Learned estimates of DFT results (not simulated directly):

CuZn2GaTe4 (I-42m), single Zn ↔ Cu site swap, charge: 0 / ML-r2SCAN+rVV10 / energy to exchange two nearby atoms 0.16 eV
C2H6BrCuN7 (P21/c), Br and N on each other's sites, charge: 0 / ML-r2SCAN+rVV10 / energy to exchange two nearby atoms 1.78 eV
Fe2CaTi (P4/mmm), Ca and Fe on each other's sites, charge: 0 / ML-DFT (r2SCAN) / energy to exchange two nearby atoms 2.29 eV
MgGeO3 (P-1), single Ge ↔ Mg site swap, charge: 0 / ML-DFT (r2SCAN) / energy to exchange two nearby atoms 2.06 eV
Zr2Zn (I4/mcm), single Zn ↔ Zr site swap, charge: 0 / ML-DFT (r2SCAN) / energy to exchange two nearby atoms 1.48 eV
CaNiGa (P4/nmm), single Ni ↔ Ga site swap, charge: 0 / ML-DFT (r2SCAN) / energy to exchange two nearby atoms 1.24 eV
CuPdScO4 (Imma), Pd and Sc on each other's sites, charge: 0 / ML-DFT (r2SCAN) / energy to exchange two nearby atoms 0.71 eV
Ti2Ta2O9 (Pmmn), single O ↔ Ta site swap, charge: 0 / ML-DFT (r2SCAN) / energy to exchange two nearby atoms 9.50 eV
BaZnSn (P63/mmc), Sn and Zn on each other's sites, charge: 0 / ML-DFT (r2SCAN) / energy to exchange two nearby atoms 0.89 eV
Mn3SnN (Pm-3m), single Mn ↔ Sn site swap, charge: 0 / ML-DFT (r2SCAN) / energy to exchange two nearby atoms 2.96 eV
Zr2Pt9Ag (P4/mmm), single Zr ↔ Pt site swap, charge: 0 / ML-DFT (r2SCAN) / energy to exchange two nearby atoms 1.91 eV
ScTiNi (Pnma), Ti and Sc on each other's sites, charge: 0 / ML-DFT (r2SCAN) / energy to exchange two nearby atoms 0.76 eV